ML-r²SCAN predicts that melt-quenched amorphous Si16.9B10.1Al6.1Ti2.9O64 (remark: a learned potential made the glass) has a dielectric constant κ (static) of 4.64.